Machine-learning estimates, not calculations

* corundum (Al2O3), Ca on Al's site next to Zn on Al's site: ML-estimated HSE06 binding energy (positive if they attract) (between neutral defects) 0.58 eV
* β-Ga2O3, substitutional Ti on the Ga site next to As substituting for Ga: ML-predicted HSE06 complex binding energy with E_F at the conduction band's bottom 0.05 eV
* diamond cubic elemental silicon, pair made of a vanadium interstitial defect and a substitutional germanium atom: ML-HSE (remark: shallow levels aren't counted) E$_{CBM}$ - E(+2/+1) 0.76 eV
* α-quartz SiO2 (P3221), S-on-O substitution and the F-on-O substitution on neighbouring sites: estimated HSE06 (remark: shallow levels aren't counted) transition level above valence band (+2/+1) 0.49 eV